Crystal, Space group, Case, Method, Remark, Result
indium phosphide/amorphous Si0.2Ge0.8O2 interface, -, -, ML-r2SCAN with hybrid band edges, a learned potential made the glass; this method failed a lab check, electron barrier 1.98 eV
C7H5O2Cl, P-1, -, ML-r2SCAN+rVV10, -, electron effective mass 5.3 electron masses
amorphous SiO2/HfO2 gate stack with 75% Pm–25% Ti oxide dipole layer, -, -, ML-r²SCAN, a learned potential made the glass; this method failed a lab check; the HfO2 is largely crystalline, threshold shift -0.407 V
"SrTi0.75Sn0.25O3/KNb0.5Ta0.5O3 heterostructure, strained to PbSnO3 (001)", -, -, an ML model of a dielectric-dependent hybrid + SOC, this method failed a lab check, hole barrier from the first layer into the second -0.03 eV
SrMn3O7, Pmmn, "neutral strontium monovacancy (V_Sr), Sr-rich", ML-r2SCAN+U, -, formation energy 10.14 eV
MgScGaO4, P4122, -, ML-r2SCAN+U, -, formation energy -3.05 eV per atom
In0.3125Al0.6875N/GaN on In0.125Ga0.875N(0001), -, -, ML-HSE06 + SOC, this method failed a lab check, electron barrier from the first layer into the second 0.10 eV
Fd-3m carbon(110)/Fm-3m terbium nitride (100) interface, -, -, ML-r2SCAN+rVV10 with HSE06 band edges, 4f levels left out, valence offset (film less substrate) -1.41 eV
Ga, P63/mmc, dilute Sb solute, ML-r²SCAN, -, heat of solution from its element 0.80 eV
Cs4ZnZr4SbTe8, P3m1, -, ML-GGA-PBEsol, -, estimated band gap 0.00 eV
Li3LaPd2, C2/m, (131) face, ML-r²SCAN, -, work function 3.01 eV
Rb4ZnSb2, R-3m, -, ML-r2SCAN+rVV10, -, shear modulus 5.2 GPa
MgNiP, R3m, -, ML-r²SCAN, -, estimated band gap 0.00 eV
"LaY0.5Sc0.5O3/PbTi0.75Sn0.25O3 heterostructure, strained to BiAl0.75Lu0.25O3 (001)", -, -, an ML model of a dielectric-dependent hybrid + SOC, this method failed a lab check, electron barrier from the first layer into the second -3.05 eV
orthorhombic CaGe2O5, -, -, ML-r²SCAN, -, formation energy -2.30 eV per atom
amorphous As17Se61Te22, -, -, an ML model of a learned potential, -, density 4.62 g/cm³
"vanadium diboride/silicon(100) contact, with interfacial S", -, -, ML-r2SCAN with HSE06 band edges, this method failed a lab check, electron barrier 0.42 eV
CaMg2AsP, P3m1, (0001) face, ML-r²SCAN, -, ionization energy 3.90 eV
non-crystalline Sb0.45Si0.32Ge0.23, -, -, ML-r2SCAN with HSE06's shift, a learned potential made the glass; this method failed a lab check, estimated Tauc gap 0.41 eV
amorphous Ti53Si47 oxide, -, -, an ML model of a learned potential, -, density 3.02 g/cm³
GaSiSe, R-3m, (0001) face, ML-r²SCAN, -, ionization energy 5.55 eV
VSe, P63/mmc, -, ML-r²SCAN, without LO-TO splitting, highest zone-center phonon 256 cm⁻¹
K2NbO4, Pnma, "neutral O vacancy, O-rich", ML-r²SCAN, -, formation energy 0.12 eV
Rb2BaSnS4, I-42m, -, ML-HSE06, -, estimated band gap 3.67 eV